# Neural-network predictions for real and hypothetical materials

## CaY₂Se₂S₂ (space group P2/m)
ML-r²SCAN results
static relative permittivity: 13.0

## 38.9Ta₂O₅–61.1TiO₂ glass (mol%)
ML-r2SCAN+rVV10 results
remark: a learned potential made the glass
density ρ: 6.27 g/cm³

## tetragonal La₂Pd₂O₅(110) deposited on orthorhombic SrSi₆N₈(010)
ML-r2SCAN+rVV10 with HSE06 band edges results
VBO (La₂Pd₂O₅ relative to SrSi₆N₈): -0.22 eV

## rhombohedral Ba₂BiSbO₆, substitutional potassium impurity at the barium site, in the growth that favours it most
ML-r2SCAN with HSE06 band edges results
remark: further charges may be stable
defect formation enthalpy with the Fermi energy at midgap: -0.65 eV